Estimated by a model fitted to DFT

{"formula": "I41/amd dimolybdenum nitride (001) deposited on F-43m SiGe (110)", "xc": "estimated r2SCAN+rVV10", "remark": "this method failed a lab check: work of separation", "interfacial work of separation [J m-2]": 2.47}
{"formula": "P63/m Nb3Se4(10-10) on I4/mcm Ni2B(110)", "xc": "estimated r2SCAN+rVV10", "interfacial work of separation [J m-2]": 2.01}
{"formula": "P63/mmc carbon (0001) deposited on R-3m calcium cyanamide (11-20)", "xc": "estimated r2SCAN+rVV10", "remark": "this method failed a lab check: work of separation", "interfacial work of separation [J m-2]": 0.33}
{"formula": "C2/m cobalt monogermanide (110) deposited on Fm-3m aluminum (111)", "xc": "estimated r2SCAN+rVV10", "interfacial work of separation [J m-2]": 3.2}